A fitted model's guesses for possibly hypothetical materials

Compound & Symmetry & Theory & Result \\
\hline
Bi3SbO7 & P-1 & ML-r2SCAN & ε∞ (r2SCAN) 5.3 \\
LiBeAs & P4/nmm & ML-r2SCAN & ε∞ (r2SCAN) 8 \\
calcium nitride & P-3m1 & ML-HSE06 & electronic dielectric constant 5.3 \\
Ra2PbCeO6 & R-3 & ML-r2SCAN & ε∞ (r2SCAN) 5.1 \\
La2GeTe4 & Cc & ML-r²SCAN and r²SCAN+rVV10 & electronic dielectric constant 13 \\
BaNdCdPSe2 & Cmcm & ML-HSEsol & electronic dielectric constant 7.0 \\
Si3S5 & P-1 & ML-HSE06 & electronic dielectric constant 4.4 \\
TlDyTe2 & R-3m & ML-r2SCAN & ε∞ (r2SCAN) 9 \\
RbLaIn4I8 & I-4 & ML-HSE06 & electronic dielectric constant 5.6 \\
BaTb2PtO5 & Immm & ML-r²SCAN+U and HSE06 & electronic dielectric constant 4.7 \\
ZnCdS2 & R3m & ML-HSE06+D3 & electronic dielectric constant 5.2 \\
Mn3MgTe4O16 & P2 & ML-r2SCAN & ε∞ (r2SCAN) 5.0 \\
ZnMnHfO4 & P4122 & ML-HSE06 & electronic dielectric constant 3.9 \\
OsO4 & I-42m & ML-r²SCANh & electronic dielectric constant 2.9 \\
BeLa2HfN4 & Pc & ML-r2SCAN & electronic dielectric constant 7.1 \\
Al2MnF9 & P-3m1 & ML-HSE06 & electronic dielectric constant 2.1 \\
Rb4AgF5 & I4/m & ML-r2SCAN & ε∞ (r2SCAN) 2.2 \\
C22H24N2NiO8 & P-1 & ML-r²SCAN and r²SCAN+rVV10 & electronic dielectric constant 3.0 \\
YTm2In3C3O3 & C2/c & ML-r2SCAN & electronic dielectric constant 8 \\
RbAgSO4 & P31c & ML-r2SCAN & ε∞ (r2SCAN) 2.5 \\
NaSbO3 & C2/c & ML-HSE06 & electronic dielectric constant 3.0 \\
Cs2MgGeS4 & C2 & ML-r2SCAN & ε∞ (r2SCAN) 3.5 \\
Na4Cu3FeO8 & R-3m & ML-HSE06, on the structure from r²SCAN+U & electronic dielectric constant 5.6 \\
C17H11N3O3 & P2_1 & ML-HSE06 & electronic dielectric constant 3.2 \\
(NH4)2Rb3In4TaF22 & P1 & ML-r2SCAN & ε∞ (r2SCAN) 2.1 \\
Y3InO6 & C2/c & ML-r2SCAN & electronic dielectric constant 3.9 \\
CdGeP2 & I-42d & ML-HSE06 & electronic dielectric constant 10 \\
LaHf3F15 & R3m & ML-r2SCAN & electronic dielectric constant 2.4 \\
BaSrPRuS3O3 & Pmm2 & ML-HSE06 & electronic dielectric constant 4.4 \\
C16H8F6O2 & P21/c & ML-HSE06 & electronic dielectric constant 2.8 \\
AgAl2PS2 & Pnnm & ML-r2SCAN & ε∞ (r2SCAN) 5.9 \\
CaMgZn2Fe8O16 & P3m1 & ML-HSE06 & electronic dielectric constant 4.7 \\